Predictions of a model fitted to DFT for possibly hypothetical materials (not calculations):

Compound	Space group	System	Method	Remark	Result
tetragonal AsGa2LiS2	I-4m2	-	ML-r2SCAN meta-GGA	-	estimated E_g^dir 1.79 eV
triclinic C17H21NO	P-1	missing O atom (VO), growth conditions most conducive to defect formation	ML-r2SCAN with HSE06 band edges	further charges may be stable	formation energy in the +1 charge state with the Fermi level at the valence band maximum 0.67 eV
tetragonal AuPd3Rh12	P4/mmm	-	ML-r2SCAN meta-GGA	-	product of resistivity and electron mean free path along the least favourable axis 6.8 ×10⁻¹⁶ Ω m²
interface of In0.6875Al0.125Ga0.1875P with Al0.8125In0.1875P, pseudomorphic on AlP(001)	-	-	ML-HSE06 with spin–orbit coupling	-	estimated band gap of the first layer 1.72 eV
orthorhombic Ca3S7Si2	Ima2	-	ML-r2SCAN meta-GGA	-	vibrational free energy F_vib at T = 1000 K -319 meV atom⁻¹
tetragonal AlAu12La3	P4/mmm	-	ML-r2SCAN meta-GGA	-	λ_dip (reflectance) 447 nm
Ra2FeNbO6	Fm-3m	-	ML-r2SCAN+U	-	frequency of the highest phonon mode 735 1/cm
orthorhombic Br2Cl3RbTl4	Immm	-	ML-r2SCAN+rVV10 shifted to the HSE06 gap	-	direct absorption onset at α = 1 μm⁻¹ 3.46 eV
Mn6Ga2N	P4/mmm	-	ML-r2SCAN meta-GGA	-	luminous transmittance of a 10 nm thick film 29.3 %
hexagonal Mo2O2S4W	P-6m2	-	ML-HSE06 hybrid DFT	-	estimated min. direct gap (incl. SOC) 1.48 eV
hexagonal Ga3PdRh2Sc3	P-62m	-	ML-r2SCAN meta-GGA	-	density ρ 7.24 g/cm^3
tetragonal La2MnSb4	P-4m2	-	ML-r2SCAN meta-GGA	-	electronic density of states at the Fermi level N(E_F) 0.315 per eV per atom
hexagonal AgGa3Ti5	P63/mcm	-	ML-r2SCAN meta-GGA	-	unscreened Drude plasma frequency ħω_p 2.12 eV
monoclinic Au4Ca3Mg2	C2/m	-	ML-r2SCAN meta-GGA	-	universal elastic anisotropy (A_U) 0.85
CaZnGeO6	P-31c	at 300 K	ML-r2SCAN meta-GGA	-	ω at 50% κ_ph accumulation 75.5 1/cm
Sc2ZnO4	Pnma	at 300 K	ML-r2SCAN meta-GGA	-	median phonon mean free path for heat conduction 31.0 nm